Q: What does ML-RPBE give for the GdV(110) surface (space group Pm-3m)?
A: The H adsorption energy (RPBE) is -0.77 eV.

Q: What does ML-RPBE give for the BaLa5AlO2Te(113) surface (space group P4/mmm)?
A: The RPBE adsorption energy of OH is -2.13 eV.

Q: What does ML-RPBE give for the Mg14AgPb(101) surface (space group P4/mmm)?
A: The Cl adsorption energy (RPBE) is -1.84 eV.

Q: What does ML-RPBE give for the (310) surface of Mg4In5Al (space group P4/m)?
A: The O adsorption energy (RPBE) is -1.34 eV.

Task: estimate the ML-DFT-r2SCAN result for the Pu2Ti2PdN3(0001) surface (space group P6_3/mmc).
Answer: HCOO adsorption energy (r2SCAN) -3.23 eV

Q: What does ML-RPBE give for the AcIn2(105) surface (space group I4_1/amd)?
A: The H adsorption energy (RPBE) is -0.20 eV.

Q: What does an ML model of the study of adsorption in HSE06+D4 (starting from r²SCAN's structures) give for the Li3AlP2(010) surface (space group Ibam)?
A: The energy of adsorption of CO from the D4-corrected HSE06 hybrid functional is -0.32 eV.

Q: What does an ML model of the study of adsorption in HSE06 (starting from r²SCAN's structures) give for the (101) surface of CrN (space group Pnma)?
A: The ΔE_F* (HSE06) is -0.99 eV.

Q: What does ML-RPBE give for the pyrochlore La2Ir2O7(111) surface?
A: The S adsorption energy (RPBE) is -0.76 eV.

Q: What does an ML model of the study of adsorption in HSE06 (starting from r²SCAN's structures) give for the Y12MgAlRu4(102) surface (space group P4mm)?
A: The ΔE_O* (HSE06) is -3.37 eV.

Task: estimate the ML-RPBE result for the Pt3S4(0001) surface (space group R-3m).
Answer: RPBE adsorption energy of OOH 4.36 eV

Task: estimate the ML model of the study of adsorption in HSE06 (starting from r²SCAN's structures) result for the (110) surface of Sr7Mg (space group Fm-3m).
Answer: ΔE_S* (HSE06) -3.24 eV

Task: estimate the ML model of the study of adsorption in HSE06+D4 (starting from r²SCAN's structures) result for the (0001) surface of La4Zn3Al5 (space group P63/mmc).
Answer: adsorption energy ΔE_N calculated with HSE06+D4 -1.81 eV

Task: estimate the ML-DFT-r2SCAN result for the Na2MgB4(0001) surface (space group R-3m).
Answer: CO adsorption energy (r2SCAN) -0.50 eV

Q: What does ML-RPBE give for the CaNiSi2O6(110) surface (space group C2/c)?
A: The N adsorption energy (RPBE) is 2.38 eV.

Task: estimate the ML-RPBE result for the Mg3Sc5Co8As7(001) surface (space group I4/mmm).
Answer: N adsorption energy (RPBE) 0.20 eV

Q: What does an ML model of the study of adsorption in HSE06 (starting from r²SCAN's structures) give for the dibarium trisilicate(100) surface (space group P2_1)?
A: The ΔE_H* (HSE06) is 1.19 eV.

Task: estimate the ML model of the study of adsorption in HSE06 (starting from r²SCAN's structures) result for the (10-10) surface of Sr3PbO (space group P63/mmc).
Answer: ΔE_ads(OH) at the HSE06 level -1.60 eV

Task: estimate the ML-RPBE result for the CoPt2Zn(100) surface (space group Cmmm).
Answer: S adsorption energy (RPBE) -1.37 eV

Task: estimate the ML model of the study of adsorption in HSE06 (starting from r²SCAN's structures) result for the Y3Au4Al7(401) surface (space group C2/m).
Answer: ΔE_H* (HSE06) -0.58 eV

Q: What does an ML model of the study of adsorption in HSE06+D4 (starting from r²SCAN+rVV10's structures) give for the (0001) surface of Hf2CS (space group P63/mmc)?
A: The energy of adsorption of CO from the D4-corrected HSE06 hybrid functional is -2.22 eV.

Q: What does an ML model of the study of adsorption in HSE06 (starting from r²SCAN+rVV10's structures) give for the Sn2Ge3SiO12(110) surface (space group Cmm2)?
A: The ΔE_ads(CO) at the HSE06 level is -0.73 eV.

Q: What does ML-DFT-r2SCAN give for the Hf2Zr8MgSb5(100) surface (space group I422)?
A: The CO adsorption energy (r2SCAN) is -3.30 eV.

Q: What does ML-RPBE give for the Pd2PtZn8(31-1) surface (space group C2/m)?
A: The H adsorption energy (RPBE) is 0.02 eV.

Task: estimate the ML model of the study of adsorption in HSE06 (starting from r²SCAN's structures) result for the ScZrTiB6(10-10) surface (space group P6mm).
Answer: ΔE_Cl* (HSE06) -2.51 eV

Q: What does an ML model of the study of adsorption in HSE06+D4 (starting from r²SCAN's structures) give for the Sc7Ga(AsO4)8(110) surface (space group C2/m)?
A: The energy of adsorption of H2O from the D4-corrected HSE06 hybrid functional is -1.20 eV.

Q: What does ML-DFT-r2SCAN give for the LaRu2GeC(112) surface (space group Cmcm)?
A: The adsorption energy E_ads of F at the r2SCAN level is -1.90 eV.

Task: estimate the ML model of the study of adsorption in HSE06+D4 (starting from r²SCAN's structures) result for the ordered LiIn0.5Ga0.5Te2(312) surface (space group I-4).
Answer: adsorption energy ΔE_O calculated with HSE06+D4 1.24 eV

Q: What does ML-DFT-r2SCAN give for the (100) surface of Rh5Au4Zn2 (space group P2/m)?
A: The adsorption energy E_ads of S at the r2SCAN level is -0.72 eV.

Q: What does ML-RPBE give for the Hf5As2Te4(0001) surface (space group R-3m)?
A: The RPBE adsorption energy of OH is 1.33 eV.

Q: What does ML-DFT-r2SCAN give for the (210) surface of TaPdSi (space group Pnma)?
A: The adsorption energy E_ads of O at the r2SCAN level is -1.78 eV.

Q: What does ML-RPBE give for the Nb3S2(213) surface (space group I4/mmm)?
A: The H adsorption energy (RPBE) is -0.63 eV.